Machine-learning estimates, not calculations

crystal; symmetry; system; method; remark; result
SiGe, ordered as zinc blende (the real alloy is random); -; C_Si-S_Ge pair; ML-predicted HSE06; shallow levels aren't counted; (+1/0) level measured from the valence band maximum 0.52 eV
zircon, ZrSiO4; -; Si vacancy and Mg on the Zr sublattice on neighbouring sites; ML-HSE06; shallow levels aren't counted; energy of the -3/-6 transition above the valence band top 3.55 eV
ZnSe; F-43m; Mo(i) in charge state +3, zinc-blende; ML-r2SCAN; -; migration barrier 1.33 eV
C; Fd-3m; one N atom in an interstitial position in the first coordination shell of Si at a site normally held by C; estimated HSE06; -; equilibrium binding energy at the conduction band's bottom 0.51 eV